Values estimated by a neural network for possibly hypothetical materials (not calculations)

Within ML-r2SCAN+SOC, KLi2SbSe4 in Cc, No. 9 is found to have a spin splitting of the valence band of 8.70 meV.
Within ML-r2SCAN+SOC, C32H16I2B8Sn in P-1, No. 2 is found to have a spin splitting of the valence band of 0.00 meV.
Within ML-r2SCAN+SOC, bismuth tantalate (BiTaO4) in Pnna, No. 52 is found to have a spin splitting of the valence band of 0.00 meV.
KAgMgCl4 in Imma, No. 74 was studied in ML-r2SCAN+SOC, where its spin splitting of the valence band equals 0.00 meV.
ordered Hf0.5Ti0.5O2 in I41md, No. 109 was studied in ML-r2SCAN+SOC, where its spin splitting of the valence band equals 0.00 meV.
C3H11SiFOP in P-1, No. 2 was studied in ML-r2SCAN+SOC, where its spin splitting of the valence band equals 0.00 meV.
Within ML-r2SCAN+SOC, Na2OsCl4 in P-62m, No. 189 is found to have a spin splitting of the valence band of 0.00 meV.
W2ZrO8 in P-3m1, No. 164 was studied in ML-r2SCAN+SOC, where its spin splitting of the valence band equals 0.00 meV.
Within ML-r2SCAN+SOC, ScTl5Sb3F17 in P21/m, No. 11 is found to have a spin splitting of the valence band of 0.00 meV.
Within ML-r2SCAN+SOC, C15H10N2S in P-1, No. 2 is found to have a spin splitting of the valence band of 0.00 meV.
Within ML-r2SCAN+SOC, AgAlGe3O8 in P-1 is found to have a spin splitting of the valence band of 0.00 meV.
Cu4Mg2V6O21 in P1 was studied in ML-r2SCAN+SOC, where its spin splitting of the valence band equals 0.07 meV.
Within ML-r2SCAN+SOC, Li4FeH6 in R-3c, No. 167 is found to have a spin splitting of the valence band of 0.00 meV.
Within ML-r2SCAN+SOC, Cs6Li6Sn5Se6O12 in Immm, No. 71 is found to have a spin splitting of the valence band of 0.00 meV.
Within ML-r2SCAN+SOC, Cs15Ni7Sb9S29 in P212121, No. 19 is found to have a spin splitting of the valence band of 0.43 meV.
BaAg2GeSeS3 in P1, No. 1 was studied in ML-r2SCAN+SOC, where its spin splitting of the valence band equals 0.00 meV.
Within ML-r2SCAN+SOC, C14H18O2 in P-1, No. 2 is found to have a spin splitting of the valence band of 0.00 meV.
Rb3Tl2Br5 in C2/m, No. 12 was studied in ML-r2SCAN+SOC, where its spin splitting of the valence band equals 0.00 meV.
Within ML-r2SCAN+SOC, C16H13BrO2S in P-1, No. 2 is found to have a spin splitting of the valence band of 0.00 meV.
BaYAgTe3 in P21/m, No. 11 was studied in ML-r2SCAN+SOC, where its spin splitting of the valence band equals 0.00 meV.
Within ML-r2SCAN+SOC, YInTe3 in Cmc21 is found to have a spin splitting of the valence band of 0.24 meV.
Within ML-r2SCAN+SOC, Hf9Sn2GeO24 in Cc, No. 9 is found to have a spin splitting of the valence band of 1.35 meV.
C18H10CoN6Pd in Pnnm was studied in ML-r2SCAN+SOC, where its spin splitting of the valence band equals 0.00 meV.
K12IBrCl10 in C2/m, No. 12 was studied in ML-r2SCAN+SOC, where its spin splitting of the valence band equals 0.00 meV.
Within ML-r2SCAN+SOC, Cs2K4ScAg3As4 in P-1, No. 2 is found to have a spin splitting of the valence band of 0.00 meV.
Within ML-r2SCAN+SOC, Al2WN4 in P21/c, No. 14 is found to have a spin splitting of the valence band of 0.00 meV.
CsKAuAs in P21/m, No. 11 was studied in ML-r2SCAN+SOC, where its spin splitting of the valence band equals 0.00 meV.
Within ML-r2SCAN+SOC, AcTiGaSn2O7 in P-1, No. 2 is found to have a spin splitting of the valence band of 0.00 meV.
Within ML-r2SCAN+SOC, Cs4LiTiTlSe6 in P3m1, No. 156 is found to have a spin splitting of the valence band of 1.53 meV.
Cs2TiF6 in Fm-3m was studied in ML-r2SCAN+SOC, where its spin splitting of the valence band equals 0.00 meV.
Within ML-r2SCAN+SOC, La4O(NO3)(OH)9 in P21 is found to have a spin splitting of the valence band of 1.19 meV.
RbAgPtF6 in P312, No. 149 was studied in ML-r2SCAN+SOC, where its spin splitting of the valence band equals 56.52 meV.